Machine-learning estimates:

* cubic Li (100) on TaN (10-10) [P-6m2]: ML-r2SCAN+rVV10 work function of Li minus that of TaN -2.43 eV
* Ti2CrB2 [P4/mbm]: ML-r²SCAN interband part of Im ε(ω) at a photon energy of 1.25 eV 27.5
* tetragonal ScPa2P2 [P4/mbm, tetragonal]: ML-r²SCAN solar energy absorption of an opaque layer 46.5 %
* monoclinic Sr3Zn3Sn6Pt2 [P21/m, monoclinic]: ML-r²SCAN single-crystal elastic constant C13 48 GPa
* SrZn13 [Fm-3c]: ML-r²SCAN mass density 6.94 g/cm3
* Nb2Fe2In [P42/mnm]: ML-r²SCAN free-carrier plasma energy without interband screening 2.31 eV
* orthorhombic Ba2PdPt2 [Immm, orthorhombic]: ML-r²SCAN Ranganathan–Ostoja-Starzewski anisotropy index 1.21
* monoclinic Ba4NiPt [C2/c, monoclinic]: ML-r²SCAN bandgap calculated with spin–orbit coupling (SOC) 0.00 eV
* HfSn2GaGe [P4/nmm]: ML-r²SCAN resistivity × MFP, worst axis 35.7 ×10⁻¹⁶ Ω m²
* Ca2CuO3 [Immm]: ML-r²SCAN magnon bandwidth 545 meV
* Ba3LaRhO6 [R-3c]: ML-r²SCAN frequency of the uppermost LO branch as q → 0 533 cm⁻¹
* rhombohedral K2V3InBi4 [R-3m, rhombohedral]: ML-r2SCAN+rVV10 highest magnetic moment on any atom 2.26 μ_B